Machine-learning estimates (not simulated directly).

Calculations on ZrMo2 (110) (Fd-3m)/ScF3 (110) (Pm-3m) with ML-r²SCAN+rVV10 with HSE06 band edges (remark: this method failed a lab check) yield an Ec − EF at the interface of 1.9 eV.
Calculations on Pm-3m TmIn3(111) on Pnma BaCO3(100) with ML-r²SCAN+rVV10 with HSE06 band edges (remark: this method failed a lab check; 4f levels left out) yield an Ec − EF at the interface of 2.0 eV.
With ML-r²SCAN+rVV10 with HSE06 band edges, we obtain for PdCoO2 (01-12) (R-3m)/SnTe (100) (Fm-3m) (remark: this method failed a lab check) an Ec − EF at the interface of 0.4 eV.
With ML-r²SCAN+rVV10 with HSE06 band edges, we obtain for Mg (10-10) (P6_3/mmc)/GaSb (110) (F-43m) (remark: this method failed a lab check) an Ec − EF at the interface of 0.5 eV.
Calculations on Ta3Al2C (110) (P4_132)/AlN (11-20) (P6_3mc) with ML-r²SCAN+rVV10 with HSE06 band edges (remark: this method failed a lab check) yield an Ec − EF at the interface of 2.5 eV.
With ML-r²SCAN+rVV10 with HSE06 band edges, we obtain for Cmcm NiB(111) on Fm-3m HfO2(111) (remark: this method failed a lab check) an Ec − EF at the interface of 2.1 eV.
With ML-r²SCAN+rVV10 with HSE06 band edges, we obtain for P21/m MoTe2(001) on Cmcm YBO3(100) (remark: this method failed a lab check) an Ec − EF at the interface of 4.8 eV.
Calculations on Ag (100) (Fm-3m)/SnO2 (101) (P4_2/mnm) with ML-r²SCAN+rVV10 with HSE06 band edges (remark: this method failed a lab check) yield an Ec − EF at the interface of 0.0 eV.